YAlSi (space group P-6m2) was studied in ML-r2SCAN, where its reflectance (550 nm) equals 54.9 %.

Pb(111) in contact with TaN(110) (rock salt type) was studied in ML-r²SCAN+rVV10, where its spacing equals 2.42 Å.